Surrogate-model predictions

rhombohedral InSe(0001)/cubic BeS(111)B / ML-r²SCAN+rVV10 / separation work 0.38 J/m²
cubic Li(111)/cubic YAg(100) / ML-r²SCAN+rVV10 / separation work 1.67 J/m²